# Approximate values from a learned model for possibly hypothetical materials

compound; symmetry; system; functional; enthalpy of solution from the pure element [eV]
Mo; -; dilute limit of La doping; ML-r2SCAN; 3.39
Ag; -; dilute limit of Te doping; ML-r2SCAN; 0.27
Rh; Fm-3m; dilute Mg solute; ML-r2SCAN; -0.83
Ca; Im-3m; dilute Cu solute; ML-r2SCAN; 0.72
Ga; No. 225; dilute limit of Ta doping; ML-r2SCAN; 0.09
Ta; No. 229; dilute limit of Ba doping; ML-r2SCAN; 5.01
Cu; -; dilute limit of In doping; ML-r2SCAN; 0.38
Pt; -; dilute limit of Ga doping; ML-r2SCAN; -1.84
Hf; No. 194; dilute limit of Al doping; ML-r2SCAN; -0.63
fcc Re; -; dilute limit of Au doping; ML-r2SCAN; 1.14